| crystal | functional | remark | predicted band gap including tail states [eV] |
|---|---|---|---|
| amorphous silicon aluminum yttrium oxynitride (Si<sub>0.59</sub>Al<sub>0.28</sub>Y<sub>0.13</sub>O<sub>1.24</sub>N<sub>0.37</sub>) | ML-r2SCAN | a learned potential made the glass | 3.70 |